* monoclinic TlNa2ZrF8 in P2/m: ML-r2SCAN shifted to the HSE06 gap birefringence at 589 nm 0.127
* rhombohedral SrBi2S4 in R-3m: ML-r2SCAN+rVV10 shifted to the HSE06 gap birefringence at 589 nm 0.33
* orthorhombic YMg2VO6 in Pnma: ML-r2SCAN shifted to the HSE06 gap with spin–orbit coupling birefringence at 589 nm 0.072
* CaMg14BaO16 in Pmmm: ML-r2SCAN shifted to the HSE06 gap birefringence at 589 nm 0.0172
* triclinic Au9H14P4NiS4 in P-1: ML-r2SCAN+rVV10 shifted to the HSE06 gap birefringence at 589 nm 0.34
* triclinic SrY7V9NiO33 in P-1: ML-r2SCAN+U shifted to the HSE06 gap birefringence at 589 nm 0.165
* tetragonal Gd2FeCdAs2O2 in P-4m2: ML-r2SCAN shifted to the HSE06 gap birefringence at 589 nm 0.70
* hexagonal NaUTe2 in P63/mmc: ML-r2SCAN+rVV10 shifted to the HSE06 gap birefringence at 589 nm 0.61
* monoclinic Rb3Np2BrF18 in P21: ML-r2SCAN shifted to the HSE06 gap birefringence at 589 nm 0.056
* Ac5Ir2O12 in C2/m: ML-r2SCAN shifted to the HSE06 gap birefringence at 589 nm 1.10
* W2SeS3 in P3m1: ML-r2SCAN+rVV10 shifted to the HSE06 gap birefringence at 589 nm 1.42
* triclinic InAg2PaCl8 in P-1: ML-r2SCAN+rVV10 shifted to the HSE06 gap birefringence at 589 nm 0.229
* RaNb2BiP3O15 in C2221: ML-r2SCAN shifted to the HSE06 gap birefringence at 589 nm 0.031
* K2SI6 in P21/c: ML-r2SCAN+rVV10 shifted to the HSE06 gap birefringence at 589 nm 0.70
* tetragonal KHfF8 in P4/nmm: ML-r2SCAN shifted to the HSE06 gap birefringence at 589 nm 0.42
* monoclinic LaTiF7 in P21: ML-r2SCAN shifted to the HSE06 gap with spin–orbit coupling birefringence at 589 nm 0.0221